A fitted model's guesses for materials that may not exist

* CaU₂Tl₄Hg₃S₁₂ (C2/m), Cuᵢ: an ML model of the study of a defect (r²SCAN+rVV10, against HSE06's band edges) (remark: further charges may be stable) defect formation energy E_f (EF at midgap, most favorable chemical potentials) 0.3 eV
* Sr₂SiSe₄ (Pnma), V_Sr, optimal growth conditions for forming the defect: ML-r²SCAN+rVV10 with HSE06 band edges (remark: further charges may be stable) formation energy for EF in the middle of the band gap 0.7 eV
* Bi₂OSe₂ (P4/nmm), Sb_Bi: an ML model of the study of a defect (r²SCAN+rVV10, against HSE06's band edges) (remark: further charges may be stable) defect formation energy E_f (EF at midgap, most favorable chemical potentials) 0.4 eV
* Si₂Se₃ (C2), Bi_Se, optimal growth conditions for forming the defect: ML-r²SCAN with HSE06 band edges (remark: further charges may be stable) formation energy for EF in the middle of the band gap 1.6 eV
* Ga₃AlSb₄ (I-42m), Mgᵢ, optimal growth conditions for forming the defect: ML-r²SCAN+rVV10 with HSE06 band edges (remark: further charges may be stable) formation energy for EF in the middle of the band gap 1.8 eV
* AgZn₂GaS₄ (I-42m), Li_Zn, optimal growth conditions for forming the defect: ML-r²SCAN with HSE06 band edges (remark: further charges may be stable) formation energy for EF in the middle of the band gap -0.1 eV
* NaLi₅Zn₃S₆ (P31m), V_S, optimal growth conditions for forming the defect: ML-r²SCAN+rVV10 with HSE06 band edges (remark: further charges may be stable) formation energy for EF in the middle of the band gap 1.6 eV
* zinc silicon phosphide (P-42c), V_Zn: an ML model of the study of a defect (r²SCAN, against HSE06's band edges) (remark: further charges may be stable) defect formation energy E_f (EF at midgap, most favorable chemical potentials) 1.8 eV